# ML estimates for materials that may not exist

With ML-r²SCAN+rVV10, we obtain for glassy Se40Te33Ga27 (remark: a learned potential made the glass) a formation energy of -0.32 eV per atom. With ML-r²SCAN with HSE06 band edges, we obtain for HfPd3 on N-terminated diamond(110) (remark: this method failed a lab check) a Schottky barrier to the conduction band of 2.43 eV. With ML-DFT-r2SCAN, we obtain for (Mo,Pr)Ox-inserted amorphous SiO2/HfO2 (inserted cations: 50% Mo, 50% Pr) (remark: a learned potential made the glass; this method failed a lab check; the HfO2 is largely crystalline) a ΔVth of -0.401 V. With ML-HSE06 + SOC, we obtain for the In0.5Al0.5As0.375P0.625/In0.6875Al0.0625Ga0.25As interface, (110) orientation, at the in-plane lattice constant of GaAs (remark: this method failed a lab check) a conduction-band offset (second layer minus the first layer) of -0.51 eV. Calculations on Sn_i in rhombohedral O6P2Sn (space group #148) with ML-r²SCAN with HSE06 band edges (remark: further charges may be stable) yield a trap level Et − Ev (0/-1) of 3.52 eV. With ML-DFT-PBEsol, we obtain for tetragonal ScCr2Mo intermetallic (space group #129) a bulk elastic modulus of 151 GPa. With ML-r²SCAN+rVV10, we obtain for NbAu2 (10-10) deposited on tetragonal BaTiO3 (110) (remark: this method failed a lab check) an interface separation energy of 2.36 J m-2. With ML-DFT-r2SCAN, we obtain for GdRhO3 (space group Pnma) (remark: without LO-TO splitting) a maximum zone-center phonon frequency (no LO-TO splitting) of 612 cm-1. Calculations on amorphous Si0.6In0.4O1.8 on Ge with ML-r²SCAN with hybrid band edges, after melting in r²SCAN (remark: this method failed a lab check) yield a conduction-band offset ΔEc (barrier for electrons) of 1.38 eV. With ML-r²SCAN+rVV10 with HSE06 band edges, we obtain for CoAl2O4 (110) covered by CaHBr (001) a valence-band offset (film minus the substrate) of -0.40 eV. With ML-DFT-r2SCAN, we obtain for the (21-31) facet of hexagonal Zr4Al3 intermetallic (space group #191) a γ_surf of 2.00 J m-2. With ML-DFT-r2SCAN, we obtain for amorphous H37Si23C18Y22 at 2.273 g/cm³ (remark: a learned potential made the glass) a static dielectric constant of 15.2.